Task: estimate the ML-r2SCAN+rVV10 result for orthorhombic BaBr2 (001) on cubic ZnS (110) (remark: this method failed a lab check).
Answer: work per unit area to separate the interface into two free surfaces 0.4 J/m^2

Task: estimate the ML-r2SCAN+rVV10 result for cubic ZnGa2O4 (110) on orthorhombic CoAsS (010) (remark: this method failed a lab check).
Answer: work per unit area to separate the interface into two free surfaces 1.1 J/m^2

Q: What does ML-r2SCAN+rVV10 give for C2/c Y2GeO5(10-1) on P21/c NbON(11-1) (remark: this method failed a lab check)?
A: The work per unit area to separate the interface into two free surfaces is 1.6 J/m^2.

Task: estimate the ML-r2SCAN+rVV10 result for WC-type MoP (10-10) on orthorhombic BaTiO3 (010) (remark: this method failed a lab check).
Answer: work per unit area to separate the interface into two free surfaces 0.9 J/m^2

Q: What does ML-r2SCAN+rVV10 give for bcc W (110) on β-BaB2O4 (11-20) (remark: this method failed a lab check)?
A: The work per unit area to separate the interface into two free surfaces is 1.0 J/m^2.

Task: estimate the ML-r2SCAN+rVV10 result for fcc Al (111) on rhombohedral KLaO2 (10-14), coincidence cell 3 (remark: this method failed a lab check).
Answer: work per unit area to separate the interface into two free surfaces 0.8 J/m^2

Task: estimate the ML-r2SCAN+rVV10 result for Fm-3m Ag(110) on P4/nmm PbClF(001) (remark: this method failed a lab check).
Answer: work per unit area to separate the interface into two free surfaces 0.5 J/m^2

Task: estimate the ML-r2SCAN+rVV10 result for cubic LaS (100) on VRe (110) [Pm-3m] (remark: this method failed a lab check).
Answer: work per unit area to separate the interface into two free surfaces 2.2 J/m^2

Task: estimate the ML-r2SCAN+rVV10 result for Fm-3m Cu(110) on I-42d CuGaS2(110) (remark: this method failed a lab check).
Answer: work per unit area to separate the interface into two free surfaces 1.6 J/m^2

Task: estimate the ML-r2SCAN+rVV10 result for cubic ScSe (100) on monoclinic AlNbO4 (001) (remark: this method failed a lab check).
Answer: work per unit area to separate the interface into two free surfaces 0.8 J/m^2

Task: estimate the ML-r2SCAN+rVV10 result for cubic CoSi (100) on cubic SrZrO3 (100), coincidence cell 3 (remark: this method failed a lab check).
Answer: work per unit area to separate the interface into two free surfaces 1.6 J/m^2

Task: estimate the ML-r2SCAN+rVV10 result for R-3m CdCN2(01-12) on P4/nmm AgLaOS(001) (remark: this method failed a lab check).
Answer: work per unit area to separate the interface into two free surfaces 0.8 J/m^2

Task: estimate the ML-r2SCAN+rVV10 result for monoclinic HfTe3 (001) on cubic TiC (100) (remark: this method failed a lab check).
Answer: work per unit area to separate the interface into two free surfaces 0.5 J/m^2

Task: estimate the ML-r2SCAN+rVV10 result for cubic C (111) on TiO2 (101) [I41/amd] (remark: this method failed a lab check).
Answer: work per unit area to separate the interface into two free surfaces 2.0 J/m^2

Task: estimate the ML-r2SCAN+rVV10 result for cubic LuS (100) on orthorhombic Sr2Si (001) (remark: this method failed a lab check).
Answer: work per unit area to separate the interface into two free surfaces 0.8 J/m^2

Task: estimate the ML-r2SCAN+rVV10 result for cubic BaS (100) on tetragonal AlInP2 (100) [zincblende (110)] (remark: this method failed a lab check).
Answer: work per unit area to separate the interface into two free surfaces 0.5 J/m^2